Estimated by a model fitted to DFT

formula & symmetry & case & method & remark & result \\
\hline
monoclinic HfO$_{2}$ & P2$_{1}$/c & Hf vacancy complexed with interstitial N & surrogate hybrid DFT (HSE06) & shallow levels aren't counted & (+1/-1) transition level above the valence band 1.95 eV \\
monoclinic GaInO$_{4}$Zn & P2/m & O-on-Ga antisite complexed with Sn incorporated on the Zn sublattice, ordered alloy & ML-predicted hybrid DFT (HSE06) & shallow levels aren't counted & (+3/+2) triple donor level above the valence band 1.45 eV \\
alpha-Al$_{2}$O$_{3}$ & - & F incorporated on the O sublattice complexed with Fe incorporated on the Al sublattice & ML-hybrid DFT (HSE06) & shallow levels aren't counted & (+3/+2) triple donor level above the valence band 0.03 eV \\
zinc-blende GaP & - & Nb incorporated on the Ga sublattice complexed with Zn incorporated on the Ga sublattice & ML-estimated hybrid DFT (HSE06) & shallow levels aren't counted & (+1/0) donor level above the valence band 0.89 eV \\
beta-Ga$_{2}$O$_{3}$ & C2/m & Ge incorporated on the Ga sublattice complexed with interstitial N & surrogate hybrid DFT (HSE06) & shallow levels aren't counted & (+3/+2) triple donor level above the valence band 0.91 eV \\
rock-salt MgO & - & interstitial C complexed with interstitial Na & surrogate hybrid DFT (HSE06) & shallow levels aren't counted & (+3/+2) triple donor level above the valence band 2.04 eV \\
h-BN & P63/mmc & Cu on B's site next to O on N's site & estimated hybrid DFT (HSE06) & shallow levels aren't counted & (0/-1) acceptor level above the valence band 1.83 eV \\
cubic Y2O3 & Ia-3 & C on Y's site next to interstitial Cl & estimated hybrid DFT (HSE06) & shallow levels aren't counted & (+4/+3) transition level above the valence band 0.11 eV \\